InRhCuRu [Pmmm] was studied in ML-DFT (r2SCAN), where its stiffness coefficient c33 equals 251 GPa.